{"formula": "YVCo2Sb2", "sg": "P1", "xc": "ML-r2SCAN", "formation energy [eV per atom]": -0.49}
{"formula": "LiIr2Al4", "sg": "R-3m", "xc": "ML-PBEsol", "formation energy [eV per atom]": -0.73}